Machine-learning estimates, not calculations

Formula, Theory, Remark, Result
Ir(111)/HfC(100), surrogate r2SCAN+rVV10, -, work per unit area to separate the interface into two free surfaces 3.62 J m-2
B-ended aluminium diboride-structured AlB2(0001)/Sr(111) interface, surrogate r2SCAN+rVV10, "this method has passed no lab check, and failed one on pairs that react", reversible work per unit area to separate the interface into two free surfaces 2.7 J m-2
HoTl(100)/cubic ZnS(110), surrogate r2SCAN+rVV10, this method failed a lab check: work of separation, work per unit area to separate the interface into two free surfaces 1.88 J m-2
YSi(001)/NiSi(001), surrogate r2SCAN+rVV10, -, work per unit area to separate the interface into two free surfaces 2.71 J m-2
Zr(0001)/Cr5B3(001), surrogate r2SCAN+rVV10, -, work per unit area to separate the interface into two free surfaces 4.92 J m-2
Fm-3m Pd(110) on Fm-3m Rh(111), surrogate r2SCAN+rVV10, -, work per unit area to separate the interface into two free surfaces 3.66 J m-2
MoP(10-11)/VB2(10-11), surrogate r2SCAN+rVV10, -, work per unit area to separate the interface into two free surfaces 3.15 J m-2
orthorhombic perovskite-structured YAlO3(010)/Al(111) interface, surrogate r2SCAN+rVV10, this method failed a lab check: a work of adhesion's change between two substrates, reversible work per unit area to separate the interface into two free surfaces 1.98 J m-2
RuO2(110)/HgCdTe2(100) [zincblende (110)], surrogate r2SCAN+rVV10, this method failed a lab check: work of separation, work per unit area to separate the interface into two free surfaces 0.99 J m-2
R-3m YOF(0001) on R-3c Ga2O3(0001), surrogate r2SCAN+rVV10, -, work per unit area to separate the interface into two free surfaces 0.53 J m-2
Ti(0001)/Cs2TeBr6(111), surrogate r2SCAN+rVV10, this method failed a lab check: work of separation, work per unit area to separate the interface into two free surfaces 1.77 J m-2
P6/mmm VB2(10-12) on I4/mmm Sr4P2O(001), surrogate r2SCAN+rVV10, this method failed a lab check: work of separation, work per unit area to separate the interface into two free surfaces 1.64 J m-2
Ni2Si(100)/ZrNi3(10-11), surrogate r2SCAN+rVV10, -, work per unit area to separate the interface into two free surfaces 4.45 J m-2
Pnma SrH2(011) on P63/mmc MnTe(10-10), surrogate r2SCAN+rVV10, -, work per unit area to separate the interface into two free surfaces 1.05 J m-2
c-BN(110)/ZnAl2Te4(100), surrogate r2SCAN+rVV10, -, work per unit area to separate the interface into two free surfaces 0.2 J m-2
AgI(110)/ZnSnSb2(110), surrogate r2SCAN+rVV10, -, work per unit area to separate the interface into two free surfaces 0.69 J m-2